Estimated by a model fitted to DFT

formula  method  separation work [J m-2]
LaMg (100)/TiGe2 (111) stack  estimated r²SCAN+rVV10  2.8